Estimates from a network trained on simulations for materials that may not exist (not first-principles results)

1. Au(110)/1L α-In₂Se₃ (octahedral In down): ML-r2SCAN+rVV10 with HSE06 band edges (remark: this method failed a lab check) φ_Bn -0.49 eV
2. Au(100)/1L ZrS₂: ML-r2SCAN+rVV10 with HSE06 band edges (remark: this method failed a lab check) φ_Bn 0.36 eV
3. Re(0001)/1L MoSi₂N₄: ML-r2SCAN+rVV10 with HSE06 band edges (remark: this method failed a lab check) φ_Bn 0.29 eV
4. ZrSiTe/1L ZrS₂: ML-r2SCAN+rVV10 with HSE06 band edges (remark: this method failed a lab check) φ_Bn 0.29 eV
5. Bi(01-12)/1L PbI₂: ML-r2SCAN+rVV10 with HSE06 band edges (remark: this method failed a lab check) φ_Bn -0.09 eV
6. Ir(110)/1L GeSe: ML-r2SCAN+rVV10 with HSE06 band edges (remark: this method failed a lab check) φ_Bn 0.83 eV
7. monolayer PtSe2 on Au(111): ML-r2SCAN+rVV10 with HSE06 band edges (remark: this method failed a lab check) φ_Bn 0.80 eV
8. Cu(110)/1L BiOBr: ML-r2SCAN+rVV10 with HSE06 band edges (remark: this method failed a lab check) φ_Bn -0.58 eV